Values estimated by a neural network for real and hypothetical materials (not first-principles results).

When the (02-21) surface of Cd2Cr3IrS8 (space group R-3m) is calculated with ML-r2SCAN, the γ$_{surf}$ is 0.97 J/m2.

We ran ML-r2SCAN on orthorhombic As4 B2 Li4 Ra1 (space group #36) and found that its m$_{h}$* is 0.61 m₀.